Predictions of a model fitted to DFT for materials that may not exist:

ML-r2SCAN gives CsAsH4 (space group Cmcm) a ΔE to next CB of 0.2 eV. ML-r2SCAN predicts that Pd5Au6Sb (space group Immm) has a CIE L* of 82. ML-r²SCAN+rVV10 predicts that PtSbPS4 (space group P-1, No. 2) has an energy of cohesion of 3.9 eV/atom. ML-r²SCAN+rVV10 gives β′-NbRu(101) with a B2 TbMg(110) overlayer a shortest distance across the interface of 2.7 angstrom. ML-r²SCAN+rVV10 shifted to the HSE06 gap predicts that AgBiS2Se6 (space group P21) has a photon energy hν at the 1 per micron onset of direct absorption of 1.6 eV. ML-r²SCAN+rVV10 gives MnSn4S2 (space group P-3m1) a largest atomic magnetic moment of 4 Bohr magnetons. ML-HSE06 + SOC gives Al0.8125Ga0.1875P/In0.875Ga0.125P on GaAs(001) an estimated band gap Eg of In0.875Ga0.125P of 1.5 eV. ML-r²SCAN+rVV10 gives Sn4OSe3 (space group Pmn21) a mh* (DOS) of 1.0 m_e. ML-r2SCAN gives PrPtSb (space group P63/mmc) a K of 97 GPa. ML-r2SCAN gives LaYSiO5 (space group P1, No. 1) a highest lattice vibrational frequency of 1001 cm⁻¹. ML-r2SCAN predicts that Mg3Au5 (space group Cmmm) (remark: probably metallic, and in good metals electrons carry most of the heat) has a minimum phonon thermal conductivity of 0.54 W/m·K. ML-r2SCAN gives CaMgAu2Al2 (space group P-3m1) a largest principal value of ωp of 7.0 eV. ML-r2SCAN gives RbSr(CO3)F (space group P-6m2, No. 187) a shear sound velocity of 2.6 km/s. ML-r2SCAN gives clinopyroxene NaScGe2O6 a high-frequency polarizability α∞ of 13 Å³ per formula unit. ML-r2SCAN gives Rb3AmV2O8 (space group P-3m1) an electron density-of-states effective mass of 9 m_e. ML-r2SCAN predicts that BaAl5Co6Si8 (space group P4/nmm, No. 129) has an absorptive part of the interband relative permittivity at 0.75 eV of 27.